Estimated by a model fitted to DFT

{"compound": "film of La(001) on N-ended Ta2N(−12−11) (ε-Fe2N type)", "method": "surrogate r2SCAN+rVV10", "remark": "this method has passed no lab check, and failed one on pairs that react", "interface separation energy [J m-2]": 2.64}
{"compound": "film of Mg(0001) on TiSi(110) (FeB type)", "method": "surrogate r2SCAN+rVV10", "remark": "this method has passed no lab check, and failed one on pairs that react", "interface separation energy [J m-2]": 1.55}
{"compound": "NbGa3(112) deposited on NaNO3(10-14)", "method": "surrogate r2SCAN+rVV10", "remark": "this method failed a lab check: work of separation", "work of separation per unit area [J m-2]": 0.53}
{"compound": "Ag(100) deposited on ThCl4(001)", "method": "surrogate r2SCAN+rVV10", "remark": "this method failed a lab check: work of separation", "work of separation per unit area [J m-2]": 0.41}
{"compound": "Co2MnGa(100) deposited on HfPdSn(100)", "method": "surrogate r2SCAN+rVV10", "remark": "this method failed a lab check: work of separation", "work of separation per unit area [J m-2]": 3.47}
{"compound": "ZnTe(110) deposited on CuCrO2(1-102)", "method": "surrogate r2SCAN+rVV10", "work of separation per unit area [J m-2]": 0.76}
{"compound": "Cs(100) deposited on Ba2CaWO6(110)", "method": "surrogate r2SCAN+rVV10", "remark": "this method failed a lab check: work of separation", "work of separation per unit area [J m-2]": 0.72}
{"compound": "Pm-3m YPt3(111) on P42/mnm MoO2(101)", "method": "surrogate r2SCAN+rVV10", "work of separation per unit area [J m-2]": 2.65}
{"compound": "SrN2O6(110) deposited on NdRhO3(100)", "method": "surrogate r2SCAN+rVV10", "work of separation per unit area [J m-2]": 0.93}
{"compound": "V2GaC(0001) deposited on Ni3Sn4(100)", "method": "surrogate r2SCAN+rVV10", "work of separation per unit area [J m-2]": 3.75}
{"compound": "ferroelectric orthorhombic HfO2(210) deposited on ScAlN2(100) [wurtzite (11-20)]", "method": "surrogate r2SCAN+rVV10", "work of separation per unit area [J m-2]": 2.1}
{"compound": "Nb21S8(100) deposited on In(101)", "method": "surrogate r2SCAN+rVV10", "work of separation per unit area [J m-2]": 2.14}
{"compound": "SrAg5(0001) deposited on Ta2Ni(110)", "method": "surrogate r2SCAN+rVV10", "work of separation per unit area [J m-2]": 2.96}
{"compound": "Ti2GaC(0001) deposited on Ti3AlC2(0001)", "method": "surrogate r2SCAN+rVV10", "work of separation per unit area [J m-2]": 4.86}
{"compound": "hexagonal Co(0001) deposited on AgTaF6(001)", "method": "surrogate r2SCAN+rVV10", "remark": "this method failed a lab check: work of separation", "work of separation per unit area [J m-2]": 0.82}
{"compound": "LaPt2(110) deposited on LaScO3(100)", "method": "surrogate r2SCAN+rVV10", "remark": "this method failed a lab check: work of separation", "work of separation per unit area [J m-2]": 1.64}
{"compound": "α-W(111) deposited on ScAs(100)", "method": "surrogate r2SCAN+rVV10", "work of separation per unit area [J m-2]": 2.64}
{"compound": "ScB12(110) deposited on ScTaO4(110)", "method": "surrogate r2SCAN+rVV10", "remark": "this method failed a lab check: work of separation", "work of separation per unit area [J m-2]": 2.03}
{"compound": "K2SO4(001) deposited on BaMg2Sb2(10-11)", "method": "surrogate r2SCAN+rVV10", "work of separation per unit area [J m-2]": 0.41}
{"compound": "film of Sc(0001) on W-ended WC(0001) (tungsten carbide type)", "method": "surrogate r2SCAN+rVV10", "remark": "this method has passed no lab check, and failed one on pairs that react", "interface separation energy [J m-2]": 4.1}
{"compound": "TiC(100) deposited on V3S(110)", "method": "surrogate r2SCAN+rVV10", "work of separation per unit area [J m-2]": 4.19}
{"compound": "SrGeTeO6(11-20) deposited on Na3Sb(0001)", "method": "surrogate r2SCAN+rVV10", "work of separation per unit area [J m-2]": 1.63}
{"compound": "Cu2CdSiTe4(110) deposited on tetragonal GeO2(100)", "method": "surrogate r2SCAN+rVV10", "work of separation per unit area [J m-2]": 0.42}
{"compound": "YZn(100) deposited on ZnAs2(100)", "method": "surrogate r2SCAN+rVV10", "remark": "this method failed a lab check: work of separation", "work of separation per unit area [J m-2]": 2.33}